Values estimated by a neural network for materials that may not exist (not first-principles results):

[ML-DFT-HSE06] Na2LiScCl6 in R3: predicted band gap E_g = 5.7 eV
[ML-HSEsol] AgBiLi15Ga8Al7Te32 in P-4: predicted band gap E_g = 1.8 eV
[ML-GW (G₀W₀@r2SCAN)] MnAs2O6 in P-31m: predicted band gap E_g = 4.0 eV
[ML-DFT-HSE06] La2GeSe5 in P21/c: predicted band gap E_g = 2.1 eV
[ML-DFT-HSE06] CoCr2SeS3 in Imm2: predicted band gap E_g = 1.6 eV
[ML-DFT-HSE06] CaNb4O11 in P6322: predicted band gap E_g = 4.3 eV
[ML-DFT-HSE06] InSb3O9 in Imm2: predicted band gap E_g = 2.5 eV
[ML-DD-RSH-CAM with spin-orbit coupling] In3GaAl8P12 in P1: predicted band gap E_g = 2.5 eV
[ML-G₀W₀@HSE06 with spin-orbit coupling] Mn3BeSi4Ag8Te16 in Pmc21: predicted band gap E_g = 1.4 eV
[ML-DD-RSH-CAM with spin-orbit coupling] In2AlSiSe4 in Pmn21: predicted band gap E_g = 1.0 eV
[ML-DFT-HSE06] K2LiP7 in R3m: predicted band gap E_g = 2.7 eV
[ML-DFT-HSE06] ScZr3N in Ccce: predicted band gap E_g = 0.0 eV
[ML-DFT-HSE06] ScAg3GaBi3 in P4/nmm: predicted band gap E_g = 0.0 eV
[ML-DFT-HSE06] K5AgO2Br2 in Amm2: predicted band gap E_g = 2.9 eV
[ML-DFT-HSE06] Ca3HgTi4O12 in P21/m: predicted band gap E_g = 3.5 eV
[ML-DFT-HSE06] Zr2CuAu3Ga2 in P-4m2: predicted band gap E_g = 0.0 eV